Compound, Space group, Case, Method, Remark, Result
La0.5Bi0.5Al0.25Sc0.75O3/La0.5Bi0.5In0.5Y0.5O3 heterojunction on a (001) K0.5Ag0.5Ta0.25Sb0.75O3 substrate, -, -, an ML model of a dielectric-dependent hybrid + SOC, this method failed a lab check, electron barrier from the first layer into the second 0.46 eV
Na2BaTe2, P-3m1, -, ML-HSE, -, predicted band gap 3.00 eV
KAl(CO3)2, R-3, (0001)-oriented surface, ML-r²SCAN, -, ionization energy 4.36 eV
BaSrTi2O6, P4mm, -, ML-r2SCANh, without LO-TO splitting, top optical phonon 761 cm-1
ThHg24Pb2, Immm, -, ML-r2SCAN+rVV10, -, bulk modulus 40.0 GPa
"Rh3Al/amorphous Al2O3 interface, with 7 interfacial O atoms per nm²", -, -, ML-r²SCAN, a learned potential made the glass, unrelaxed work of separation 2.77 J/m²
IrPt7, Fm-3m, (210)-oriented surface, ML-RPBE, -, adsorption energy of H by RPBE -0.46 eV
Rb5Ta2P3O10F10, Cm, -, an ML model of an optimally tuned hybrid with spin-orbit coupling, -, predicted band gap 8.48 eV
TlSnZrTaO6, Aem2, (111)-oriented surface, ML-r²SCAN, -, ionization energy 5.35 eV
Pb3SI3ClO4, P2_1, -, ML-r2SCAN+U and HSE06, -, electronic permittivity 4.82
NiPdTe, Pnma, (112)-oriented surface, ML-r²SCAN, -, adsorption energy of H by r2SCAN -0.34 eV
Mg3Al2Ti6O18, Cccm, -, ML-r²SCAN, -, static permittivity 20.1
Be2SiC2, Ibca, (111)-oriented surface, ML-RPBE, -, adsorption energy of N by RPBE 0.45 eV
double-layer CrSiTe3, -, -, ML-r2SCAN+rVV10, this method failed a lab check, work of separation 0.274 J/m²
amorphous Al60Hf32Zr8 oxynitride with 30% N, -, -, ML-r2SCAN+rVV10, a learned potential made the glass, density 5.91 g/cm³
Ti3Cr2C4, C2/m, (31-2) surface, ML-RPBE, -, adsorption energy of H by RPBE -0.62 eV
ordered Sn0.5Si0.5, Pnma, (011)-oriented surface, ML-RPBE, -, adsorption energy of H by RPBE -0.26 eV
Ge21Se4S75 glass (at.%), -, -, ML-r2SCAN+D3, a learned potential made the glass, predicted gap without tail states 2.42 eV
ordered Mg0.25Zn0.75S, I-42m, -, ML-r2SCAN+rVV10, without LO-TO splitting, top optical phonon 363 cm-1
CuInSiS4, I-4, nitrogen substitutional on sulfur (NS), ML-HSE, further charges may be stable, transition level above valence band (0/-1) 1.16 eV
CaGaO(BO3), Ccc2, -, ML-r²SCAN, -, mean lattice thermal conductivity with one isotope of each element at 300 K by the Boltzmann equation in r2SCAN 3.6 W/(m K)
O2Rh3AuZn2, P4/mmm, (112)-oriented surface, ML-r2SCAN+rVV10, -, work function 4.94 eV
Dy3GaSn4, P-6, -, ML-r²SCAN, -, energy of formation -0.67 eV/atom
Ca2ErNbO6, P2_1/c, "neutral oxygen vacancy (VO), O-rich conditions", ML-r²SCAN, -, defect formation energy 6.92 eV